# Properties predicted by machine learning

With ML-DFT-r2SCAN, we obtain for ScV4B2 (Cmmm) a plasma frequency ωp of 4.01 eV.
With ML-r²SCANh, we obtain for K3Ac3In5Cl3O21 (P312, No. 149) (remark: without LO-TO splitting) an ω_max(Γ) of 901 1/cm.
With ML-r²SCAN+rVV10, we obtain for Ni(001) on TaN-ended Ta2N(11−21) (ε-Fe2N structure) (remark: this method failed a lab check) an ideal work of separation of 4.56 J/m².
With ML-r²SCAN+rVV10 with HSE06 band edges, we obtain for Pnna GeAsSe(001) on top of P63/mmc molybdenum disulfide (0001) a VBM of the film relative to the substrate of -0.42 eV.
With ML-r²SCAN+rVV10, we obtain for Gd(OH)2Br (P21/m, No. 11) (temperature: 300 K) a κ_lat without phonon-isotope scattering of 3.8 W m-1 K-1.
Calculations on CsCa3Mg9Tl3Te14 (P-1, No. 2) (temperature: 300 K) with ML-DFT-r2SCAN yield a κ_lat without phonon-isotope scattering of 0.40 W m-1 K-1.
With ML-DFT-r2SCAN, we obtain for Ca4S3 (R-3m, No. 166) an estimated energy band gap of 0.00 eV.
With ML-r²SCAN+rVV10, we obtain for SrGeAs2 (I-42d, No. 122) a mh* of 0.266 m0.
Calculations on glassy Al30.1La13.5O38.3N18 with ML-r²SCAN+rVV10 (remark: a learned potential made the glass) yield a modulus of elasticity of 121 GPa.
Calculations on Ga0.875In0.125N/aluminum nitride on a (0001) GaN substrate with ML-HSE06+SOC (remark: this method failed a lab check) yield a VBM of the first layer relative to the second layer of 0.68 eV.
With ML-HSE06+SOC, we obtain for Si0.15625Ge0.84375/Ge on Si(001) (remark: this method failed a lab check) a CBM of the second layer relative to the first layer of 0.08 eV.
With ML-r²SCAN+rVV10, we obtain for glassy germanium-tellurium-selenium-sulfur (32 at.% Ge, 23 at.% Te, 14 at.% Se and 31 at.% S) (remark: a learned potential made the glass) a density ρ of 4.03 g/cm³.
Calculations on Cu2Hf(C2O4)2·6H2O (P21/c, No. 14) with ML-r²SCAN+U+rVV10 yield a mh* of 14.3 m0.
Calculations on β-Al0.25In0.25Ga1.5O3/β-In0.25Ga1.75O3 on β-Al1.5Ga0.5O3(001) with an ML model of a dielectric-dependent hybrid+SOC (remark: this method failed a lab check) yield a VBM of the first layer relative to the second layer of 0.00 eV.
Calculations on a-SiO2/a-HfO2 (oxide layer: 75% Zr + 25% Te) with ML-DFT-r2SCAN (remark: a learned potential made the glass; this method failed a lab check; the HfO2 is largely crystalline) yield a threshold voltage shift of -0.308 V.
Calculations on K3Pt4Tl4 (I-43m, No. 217) with ML-DFT-PBEsol yield an estimated energy band gap of 0.00 eV.